Formula, Symmetry, System, Functional, Remark, Result
Rb5Ag42, P-3, -, ML-r²SCAN+rVV10, -, modulus of rigidity 17 GPa
ordered Ir2As0.5P0.5, "I4/m, No. 87", -, ML-r2SCAN meta-GGA, -, modulus of rigidity 76 GPa
a-SiO2/a-HfO2 (oxide layer: 50% Ca + 50% U), -, -, ML-r2SCAN meta-GGA, a learned potential made the glass; this method failed a lab check; the HfO2 is largely crystalline, threshold voltage shift ΔV_th -0.38 V
La2Ni6VSi, C2/m, -, ML-r2SCAN meta-GGA, -, ω_p 2.1 eV
Pr3Pd2Ga3, "I4mm, No. 107", -, ML-r2SCAN meta-GGA, -, compression modulus 75 GPa
RaMgF4 (001), "Cmcm, No. 63", from the bulk band edges, ML-HSE06 hybrid DFT, -, ionization energy 8.9 eV
Ag16Ga7Al8PrSe32, "I-4, No. 82", -, ML-HSEsol, 4f levels left out, predicted band gap E_g 1.9 eV
BaTiO3/Ba0.5Sr0.5TiO3 interface on YScO3(001), -, -, an ML model of a dielectric-dependent hybrid+SOC, this method failed a lab check, VBO (BaTiO3 − Ba0.5Sr0.5TiO3) 0.0 eV
SiGe (21.875% Ge)/SiGe (40.625% Ge) interface on Si0.5Ge0.5(001), -, -, ML-HSE06+SOC, this method failed a lab check, CBO (Si0.59375Ge0.40625 − Si0.78125Ge0.21875) 0.2 eV
O4H14MoN2Cl4, "P-1, No. 2", -, ML-r²SCAN+rVV10, -, hole effective mass m_p* 15 m₀
Hg2GeSe4, "I-4, No. 82", "Ge_Hg + Hg_Ge antisite pair, charge: 0", ML-r²SCAN+rVV10, -, formation energy of a close antisite pair 1.2 eV
two-layer FeS2, -, -, ML-r²SCAN+rVV10, this method failed a lab check, separation energy per unit area 0.50 J/m2
hexagonal PdTe(10-10) on a cubic SrTiO3(110) substrate, -, -, ML-r²SCAN+rVV10 with HSE06 band edges, this method failed a lab check, φ_Bn 1.0 eV
Sr4Al11MoO16, P1, -, ML-r²SCANh, -, formation enthalpy -2.9 eV per atom
Mg2NiAu, "P4/mmm, No. 123", -, ML-r2SCAN meta-GGA, -, formation enthalpy -0.3 eV per atom
chromium(III) selenide (Cr2Se3), "Pbcn, No. 60", "N on the Se site (N_Se), in the growth that favours it most", ML-r²SCAN with HSE06 band edges, further charges may be stable, energy of defect formation with the Fermi level at the gap centre 2.6 eV
Y5Hf2SbSe6, "I4/mmm, No. 139", -, ML-r2SCAN meta-GGA, -, predicted band gap E_g 0.0 eV
amorphous As21Ga5Te74, -, -, ML-r²SCAN+D3, a learned potential made the glass, predicted gap without tail states 0.9 eV
AlAsP (12.5% P)/InAlAs (12.5% In) interface on Ge0.875Sn0.125(001), -, -, ML-HSE06+SOC, this method failed a lab check, CBO (In0.125Al0.875As − AlAs0.875P0.125) 0.2 eV
Sr2UMoO8, R-3, -, ML-r2SCAN meta-GGA, without LO-TO splitting, maximum zone-center phonon frequency (no LO-TO splitting) 848 cm⁻¹
"amorphous In2O3-ZnO-SiO2-MgO (28.2 mol% ZnO, 22.7 mol% In2O3 and 19.6 mol% MgO, balance SiO2)", -, -, ML-r2SCAN meta-GGA, a learned potential made the glass, total dielectric constant (electronic + ionic) 11
BaZr0.25Ge0.75O3/PbTiO3 on CaZr0.5Ge0.5O3(001), -, -, an ML model of a dielectric-dependent hybrid+SOC, this method failed a lab check, CBO (PbTiO3 − BaZr0.25Ge0.75O3) -0.4 eV
Zr3V6Ga4S18, "C2, No. 5", -, ML-r²SCAN and PBEsol+U, -, total (electronic + ionic) dielectric constant 16
Bi2SnTe4, "R-3m, No. 166", "vacancy-mediated Bi self-diffusion, ion charge: 2, path: the easiest", ML-HSE06 on a learned potential's paths, -, diffusion barrier 1.5 eV
Ca8Y8At2Pt6Pb, "C2/c, No. 15", "Pt_Ca + Ca_Pt antisite pair, charge: 0", ML-r²SCAN+rVV10, -, formation energy of a close antisite pair 2.8 eV
ZnSe(001)/TaNi2Ga interface, -, -, ML-r2SCAN meta-GGA, -, interfacial energy per unit area (γ_int) 0.9 J/m2
ErYO3, "Ibca, No. 73", "vacancy-mediated O self-diffusion, ion charge: -2, path: the easiest", ML-r²SCAN on a learned potential's paths, -, diffusion barrier 1.0 eV
LaZn2AlSn, "C2/m, No. 12", -, ML-r2SCAN meta-GGA, -, formation enthalpy -0.4 eV per atom
SrBaIn, I-4, -, ML-r2SCAN meta-GGA, -, ω_p 1.8 eV
Li2HgSiSe2S2 (100), "C2, No. 5", -, ML-r2SCAN meta-GGA, -, ionization energy 5.6 eV
LiCuS, F-43m, "(110) surface, from the bulk band edges", ML-r²SCAN+rVV10, -, ionization energy 4.0 eV
CaMg2Ga2, "I4/mmm, No. 139", -, ML-r2SCAN meta-GGA, -, ω_p 5.3 eV